Surrogate-model predictions

Task: estimate the surrogate r²SCAN result for N hopping between interstitial positions in corundum Al2O3 (charge state +1).
Answer: migration barrier 2.58 eV

Task: estimate the ML-predicted r²SCAN result for N hopping between interstitial positions in 4H-SiC (charge state +3).
Answer: migration barrier 1.74 eV

Q: What does ML-predicted HSE06 give for the (Na(Hf) + O(i)) complex in o-HfO2 (No. 29)?
A: The association energy for Na(Hf)′ + O(i)•• -> (Na(Hf)–O(i))• (energy released on pairing) is 2 eV.

Task: estimate the ML-r²SCAN result for Ge migration by the interstitial mechanism in GaN (P63mc) (wurtzite, charge 0).
Answer: migration barrier 1.08 eV

Q: What does ML-estimated HSE06 give for the (Na(Hf) + Ti(Hf)) complex in hafnon (HfSiO4)?
A: The association energy for Na(Hf)′′′ + Ti(Hf)× -> (Na(Hf)–Ti(Hf))′′′ (energy released on pairing) is 0.35 eV.

Q: What does surrogate r²SCAN give for Ru migration by the interstitial mechanism in AlN (P63mc) (wurtzite, charge 0)?
A: The migration barrier is 1.44 eV.

Task: estimate the surrogate HSE06 result for Te on O's site next to Ti on Ga's site in β-Ga2O3 (C2/m) (remark: shallow levels aren't counted).
Answer: trap level E_t − E_v (3+/+) 1.3 eV

Q: What does ML-predicted HSE06 give for the (Ni(i) + Ni(i)) complex in zinc-blende GaAs (remark: shallow levels aren't counted)?
A: The trap level E_t − E_v (2+/+) is 0.09 eV.

Task: estimate the ML-predicted HSE06 result for the (Ca(B) + S(N)) complex in BN (No. 216) (remark: shallow levels aren't counted).
Answer: trap level E_t − E_v (+/0) 0.9 eV

Task: estimate the ML-HSE06 result for the (Hf(B) + Ti(B)) complex in cubic BAs (No. 216).
Answer: association energy for neutral pair from neutral constituents (energy released on pairing) 0.21 eV

Q: What does ML-predicted r²SCAN give for the C–vacancy pair moving on the P sublattice in zinc-blende GaP (charge state +2)?
A: The migration barrier is 2.38 eV.

Task: estimate the ML-predicted HSE06 result for the (Ag(Ti) + Mg(Ti)) complex in rutile (TiO2).
Answer: association energy for neutral pair from neutral constituents (energy released on pairing) 0.57 eV

Task: estimate the surrogate r²SCAN result for Ga hopping between interstitial positions in wurtzite BeO (charge state +1).
Answer: migration barrier 0.8 eV

Task: estimate the estimated HSE06 result for the (W(Sn) + H(i)) complex in rutile SnO2 (No. 136) (remark: shallow levels aren't counted).
Answer: trap level E_t − E_v (2+/+) 2.26 eV

Task: estimate the ML-estimated HSE06 result for the (Y(Si) + Y(Si)) complex in alpha-quartz SiO2.
Answer: association energy for neutral pair from neutral constituents (energy released on pairing) 1.27 eV

Q: What does estimated HSE06 give for Ag on Zr's site next to Lu on Zr's site in HfZrO4 (Pc) (an ordered alloy)?
A: The association energy for Ag(Zr)′ + Lu(Zr)′ -> (Ag(Zr)–Lu(Zr))′′ (energy released on pairing) is 0.14 eV.